Properties predicted by machine learning for real and hypothetical materials

ML-DFT-r2SCAN run on Sr2Au3AlSn4 (P-4m2) finished: permittivity at 633 nm (ε2) = 19.7
ML-DFT-r2SCAN run on MgHf₂Au₉ intermetallic (P4/mmm) finished: absorption of a small sphere in water (400 to 700 nm) = 18.4 μm²/μm³
ML-r2SCAN+rVV10 and r2SCAN run on Al1 H6 N1 O5 Si1 (Pnma) finished: electron polaron binding = 180 meV
ML-DFT-r2SCAN run on Mg₅Au₆Al intermetallic (Immm) finished: permittivity at 633 nm (ε1) = -30.1
ML-DFT-r2SCAN run on ZrRu₂Ga₂ intermetallic (I4/mmm) finished: states at Fermi level = 0.280 per eV per atom
ML-r2SCAN, against HSE06's band edges run on ordered Hf₀.₂₅Zr₀.₇₅O₂ (I4̄2m), interstitial nitrogen atom finished: defect's deepest level, from the nearer band edge = 2.71 eV
ML-DFT-r2SCAN run on MnAl₂V₃Ga intermetallic (P6₃mc) finished: unscreened plasma energy of free electrons = 1.66 eV
ML-DFT-r2SCAN run on ordered CrIn₀.₂₅Ga₀.₇₅Ag₂O₄ (P1) finished: net magnetic moment = 0.001 μB per atom
ML-DFT-r2SCAN run on CaFeRhAs₂ (calcium iron rhodium arsenide) (I4̄m2) finished: resistivity times mean free path along best axis = 24.2 ×10⁻¹⁶ Ω m²
ML-DFT-r2SCAN run on Y2RhHf6 (P6/mmm) finished: permittivity at 633 nm (ε1) = 0.7
ML-r2SCAN+rVV10 and r2SCAN run on Al2 Cd1 S1 Te3 (P1) finished: electron polaron mass = 0.258 m_e
ML-DFT-r2SCAN run on Ba₃Mg intermetallic (P2₁/m) finished: net magnetic moment = 0.005 μB per atom